| Compound | Space group | Method | C_abs/V of a small sphere in water (400–700 nm) [μm²/μm³] |
|---|---|---|---|
| YZn2Co2Re3Os | Cmcm | ML-r2SCAN | 10.7 |
| V13Hf2SiGe13 | #191 | ML-r2SCAN | 13.0 |
| ZnNi5 | #12 | ML-r2SCAN | 17.3 |
| Al5Sc4Ca | #2 | ML-r2SCAN | 14.7 |